Estimates for ideal, clean interfaces

Task: estimate the ML-estimated r2SCAN+rVV10 result for P63/mmc Ti2AlN(0001) on Pm-3m TmIn3(110).
Answer: work of separation 3.07 J/m²

Q: What does ML-estimated r2SCAN+rVV10 give for a film of orthorhombic SrRuO3(010) on orthorhombic SrBi2Ta2O9(100) (remark: this method failed a lab check: work of separation)?
A: The work of separation is 1.76 J/m².

Q: What does ML-estimated r2SCAN+rVV10 give for a film of hexagonal LaCu2(10-11) on tetragonal YB4(110)?
A: The work of separation is 3.22 J/m².

Q: What does ML-estimated r2SCAN+rVV10 give for a film of bcc Ta(110) on chalcopyrite ZnSnSb2(110) (remark: this method failed a lab check: work of separation)?
A: The work of separation is 2.45 J/m².